La₂Ti₂SiO₉ in #12 by ML-GW (G0W0@r2SCAN) -> estimated band gap 4.70 eV